These calculated values have been blurred a little, so none is exact.

The value we adopt for the approximate r2SCAN segregation energy (from the interior of Si0.75Ge0.25) of an interfacial Bi_Ge or Bi_Si defect in the Si₀.₇₅Ge₀.₂₅/Si(001) heterostructure (1.69×10¹⁴/cm²) (remark: the alloy is an ordered stand-in) is -0.10 eV.
When a LaGaO₃(001)/SiC(110) (F4̄3m) stack is treated with approximate r2SCAN+rVV10 with HSE06 band edges, the conduction offset (film less substrate) is 0.71 eV.
Using approximate HSE06, we find that the energy relative to the main interface site (in place of P, in the interior of In0.5Ga0.5P) for Te in place of As or P at the interface of In0.5Ga0.5P on GaAs(001) (1.56×10¹⁴ per cm²) is about 0.04 eV.
If you need the free energy of segregation to grain boundaries for the Cu(O) alloy at 600 K, approximate r2SCAN gives about -0.9 eV.
Method: approximate HSE06; property: energy relative to the main interface site (in place of In, in the second atomic layer of In0.25Ga0.75N); structure: Mg_Ga or Mg_In at the In₀.₂₅Ga₀.₇₅N/GaN(0001) interface (2.85×10¹⁴/cm²); value: -0.04 eV.
